Note: every value here is a machine-learned estimate of the named method's result; none was calculated or measured. Some random noise has been added.

According to ML-predicted r2SCAN+rVV10, the interfacial work of separation for an overlayer of Cu(111) on baddeleyite-type HfO2(-111) with 9.2 atoms of F per square nanometre at the buried interface (remark: this method failed a lab check: a work of adhesion's change between two substrates) equals 1.41 J/m2.
Density functional theory with ML-predicted r2SCAN+rVV10 puts the relaxed separation energy per unit area for the Au(001)/Li2O(110) (antifluorite structure) interface after the addition of S impurities at 7.9e14 cm⁻² (remark: this method failed a lab check: a work of adhesion's change between two substrates) at 0.81 J/m2.
For Ga(010) on SiC(11-20) (4H structure) with a sheet density of 4.7e14 Mn atoms per cm² between them (remark: not checked against measurements), the work of separation (relaxed, with the impurity staying on whichever surface gives the lower energy) at the ML-predicted r2SCAN level of theory is 2.16 J/m2.
Next is a film of Al3Sc(111) on B-ended aluminium diboride-type VB2(0001) with 6.1 F atoms per square nanometre at the interface (remark: this method has passed no lab check, and failed one on pairs that react), where ML-predicted r2SCAN+rVV10 puts the impurity-modified work of separation at about 2.4 J/m².
With ML-predicted r2SCAN, the relaxed work of adhesion for an interface holding O at 6.0 atoms per nm² between TiN(001) and CaF2(110) (fluorite structure) (remark: not checked against measurements) is 0.4 J/m².
Evaluating the relaxed work of separation (impurity left on the energetically preferred surface) for Pt(001) deposited over 3.5 H atoms per square nanometre on delafossite-type PtCoO2(11-20) (remark: not checked against measurements) with ML-predicted r2SCAN gives 2.0 J/m².
Within the ML-predicted r2SCAN approximation, the relaxed work of separation (impurity left on the energetically preferred surface) for Al3Sc(111) bonded to B-ended VB2(0001) (aluminium diboride structure) with Si impurities at 1.1e15 cm⁻² in between (remark: not checked against measurements) takes the value 1.6 J/m².
For a layer of Au(111) on a substrate of B-ended TiB2(0001) (aluminium diboride structure) with 1.8 atoms/nm² of B sandwiched between them (remark: not checked against measurements), the impurity-modified work of separation at the ML-predicted r2SCAN level of theory is 1.69 J/m².
The short answer is that the ML-predicted r2SCAN+rVV10 interfacial work of separation for RhSi(001) (FeSi structure) covered first with H at a dose of 1.3e15 cm^-2 and then with Cd(0001) (remark: this method has passed no lab check, and failed one on pairs that react) is 0.7 J/m².
With exchange and correlation described by ML-predicted r2SCAN, the work of separation for Ni(111) on Hf-ended SrHfO3(010) (orthorhombic perovskite structure) with H impurities at 5.0e14 cm⁻² between them (remark: not checked against measurements) is 0.95 J/m².
The value we adopt for the ML-predicted r2SCAN+rVV10 interfacial work of separation of Pd(111) bonded to RuO2(100) (rutile structure) with 1.4e15 atoms/cm² of B in between (remark: this method has passed no lab check, and failed one on pairs that react) is about 3.2 J/m².
